Output of a DFT surrogate

compound & method & W$_{ad}$ (unrelaxed) [J/m^2] \\
\hline
single-layer SnS contacted by Rh(110) & ML-r2SCAN+rVV10 & 3.75 \\
single-layer PdS$_2$ contacted by Ga(010) & ML-r2SCAN+rVV10 & 1.29 \\
single-layer SnO contacted by Td-MoTe$_2$ & ML-r2SCAN+rVV10 & 0.20 \\
single-layer WSi$_2$N$_4$ contacted by Cu(111) & ML-r2SCAN+rVV10 & 0.45 \\
single-layer phosphorene contacted by Re(0001) & ML-r2SCAN+rVV10 & 3.81 \\
single-layer WSSe (Se side down) contacted by NiSi$_2$(110) & ML-r2SCAN+rVV10 & 0.36 \\
single-layer GaS contacted by Pd(110) & ML-r2SCAN+rVV10 & 1.31 \\
monolayer GaS on CoSi2(111) & ML-r2SCAN+rVV10 & 0.30 \\
monolayer HfS2 on Ag(111) & ML-r2SCAN+rVV10 & 0.74 \\
single-layer Sb$_2$Te$_3$ contacted by Ta(111) & ML-r2SCAN+rVV10 & 4.90 \\
monolayer GaTe on ZrC(100) & ML-r2SCAN+rVV10 & 0.44 \\
single-layer Bi$_2$Se$_3$ contacted by W(110) & ML-r2SCAN+rVV10 & 4.90 \\
single-layer ZrSe$_2$ contacted by NbS$_2$ & ML-r2SCAN+rVV10 & 0.27 \\
single-layer h-BN contacted by Ga(010) & ML-r2SCAN+rVV10 & 0.22 \\
single-layer PdS$_2$ contacted by Pt(100) & ML-r2SCAN+rVV10 & 1.92 \\
monolayer ZrNCl on TiN(110) & ML-r2SCAN+rVV10 & 1.18 \\